HfN(100)/1L-WSSe (S side down) junction / ML-r2SCAN+rVV10 / unrelaxed work of separation 1.4 J/m²
Ti(0001)/1L-MoSSe (S side down) junction / ML-r2SCAN+rVV10 / unrelaxed work of separation 3.1 J/m²
Al(110)/1L-SnSe2 junction / ML-r2SCAN+rVV10 / unrelaxed work of separation 6.0 J/m²
Ru(11-20)/1L-ZrNCl junction / ML-r2SCAN+rVV10 / unrelaxed work of separation 0.8 J/m²
monolayer WSi2N4 on Ag(110) / ML-r2SCAN+rVV10 / unrelaxed work of separation 0.4 J/m²
monolayer PtSe2 on Cd(0001) / ML-r2SCAN+rVV10 / unrelaxed work of separation 0.6 J/m²
monolayer GeS on Rh(111) / ML-r2SCAN+rVV10 / unrelaxed work of separation 2.5 J/m²
As(0001)/1L-ZrS2 junction / ML-r2SCAN+rVV10 / unrelaxed work of separation 0.3 J/m²
monolayer BiOCl on Pb(100) / ML-r2SCAN+rVV10 / unrelaxed work of separation 0.3 J/m²
Zn(0001)/1L-SnS2 junction / ML-r2SCAN+rVV10 / unrelaxed work of separation 0.5 J/m²
AuAl2(111)/1L-α-In2Se3 (tetrahedral In down) junction / ML-r2SCAN+rVV10 / unrelaxed work of separation 0.5 J/m²
Mg(0001)/1L-MoSSe (Se side down) junction / ML-r2SCAN+rVV10 / unrelaxed work of separation 0.5 J/m²
monolayer SnS on Ni(100) / ML-r2SCAN+rVV10 / unrelaxed work of separation 2.8 J/m²
monolayer PtS2 on Ru(10-11) / ML-r2SCAN+rVV10 / unrelaxed work of separation 2.5 J/m²
IrTe2/1L-PtS2 junction / ML-r2SCAN+rVV10 / unrelaxed work of separation 0.3 J/m²
monolayer SnSe on Cu(111) / ML-r2SCAN+rVV10 / unrelaxed work of separation 1.1 J/m²